According to ML-r²SCAN with HSE06 band edges, the Cd2SeTe(001)/Ta3Au interface (remark: this method failed a lab check) has an electron barrier of 0.1 eV. According to ML-HSE06, the (20-1) monoclinic VH4 surface in P21/c (from the bulk band edges) has an ionization energy of 6.0 eV. At the ML-r²SCAN level, amorphous hafnium phosphorus oxide (Hf0.67P0.33O2.165) (remark: a learned potential made the glass) shows a static dielectric constant of 12. At the ML-r²SCAN level, the 3C-SiC(001)/ScRu interface shows an interface energy of 0.9 J/m². According to ML-r²SCAN, triclinic LaAgMgSi3O9 in P-1 has an energy of formation of -2.9 eV/atom. At the ML-r²SCAN+rVV10 level, a RuAl(110)/C-terminated MoC(0001) stack (remark: this method failed a lab check) shows a work of separation of 5.9 J/m². At the ML-r²SCAN level, the (112) orthorhombic AlMo2Ge2 surface in Immm shows an adsorption energy of O by r2SCAN of -1.2 eV. At the ML-r²SCAN+rVV10 level, P21/m Zn3Mo2O9(101) on P-4m2 Si3Ge(112) [diamond structure (110)] (remark: this method failed a lab check) shows a work of separation of 1.2 J/m². At the ML-r²SCAN+U level, the (0001) rhombohedral Ba2GaGeRuO7 surface in R-3m shows an ionization energy of 3.2 eV. According to ML-r²SCAN+rVV10, amorphous Hf43Al31Nb26 oxide (remark: a learned potential made the glass) has a Young's modulus of 130 GPa. At the ML-G0W0 with spin-orbit coupling level, rhombohedral Sc3BiLi4S8 in R-3m shows a predicted band gap of 2.6 eV. According to ML-HSE06, trigonal Zn4Ta2Pu3O18 in P-31m has an electronic permittivity of 5.4. At the ML-r²SCAN with HSE06 band edges level, the AlP(110)/PdSn interface (remark: this method failed a lab check) shows an electron barrier of 0.9 eV. At the ML-HSE06 with spin–orbit coupling level, the GaAs1−xSbx (x = 0.5)/Al0.875Ga0.125As0.4375Sb0.5625 interface, (001) orientation, at the in-plane lattice constant of In0.25Al0.75As (remark: this method failed a lab check) shows an electron barrier from the first layer into the second of 0.2 eV. At the ML-r²SCAN with HSE06 band edges level, Ca-site Au in tetragonal SnMg2Ca2Si in P4mm (remark: further charges may be stable) shows a transition level above valence band (0/-1) of 0.0 eV. According to ML-r²SCAN, the (310) orthorhombic Ga2CuAsSe2 surface in Cmc21 has a surface energy of 0.5 J/m2.